Estimates, from a fitted model

Columns: ML-estimated bulk modulus [GPa]; ML-estimated highest optical mode frequency [cm^-1]
FeN2 (iron dinitride), 233 953
Au2CoAs2, 119 256
Al1.9Y0.1O3, 224 878
TiNbInC, 164 622
ZrZnSb2, 74 214
ZrAsO, 139 499
Mo5B3, 305 619
Al2Fe3Ge3O12, 177 871
NaV(SiS3)2, 36.2 619
Mo3N, 303 595
PrNi4P12, 136 463
CdAs4 (P21/c), 49.8 274
Ca2Al0.1In0.9, 33.3 217
In3SbS3 (P212121), 33.2 323
Sc8Ga16Si30, 86 400
B31Cl6, 145 1092
BNi2Mo3, 291 554
Y2Re2Si2C, 169 662
In0.539Nb0.9Ta2.1Te4, 61 258
SrCr(SO4)2, 51 1234
In2IO (C2/m), 35.0 461
CoIn2Se4, 36.7 248
Ba(SiBi3)4, 39.5 301
Ga2Pt2O7, 246 751
KZn2CdF7, 68 557
Tl1.8Na1.2NbS4, 24.0 430
Ge(Mo3Sb4)2, 118 283
Cs1.9K0.1O, 18.4 293
Ce3GeN, 79 351
Al0.02NiGe0.98, 143 298
IBr2.7Cl0.3, 9.0 287
Sr0.1Mg2.9Sb1.4925Bi0.4975Te0.01, 41.3 256